compound & space group & system & method & remark & result \\
\hline
amorphous SiO2/HfO2 with an oxide layer of 75% Gd and 25% Sc & - & - & ML-DFT-r2SCAN & a learned potential made the glass; this method failed a lab check; the HfO2 is largely crystalline & change in threshold voltage -0.380 V \\
Ba5IrAg2 & C2/c & (100) surface & ML-DFT-r2SCAN & - & work function φ 2.38 eV \\
Tl4Cu2Mg2Ga2Se5S3 & C2 & (100) surface & ML-DFT-r2SCAN & - & surface energy γ 0.26 J/m^2 \\
TiTaMnCo & P4mm & - & ML-DFT-r2SCAN & - & ΔH$_{f}$ -0.24 eV atom⁻¹ \\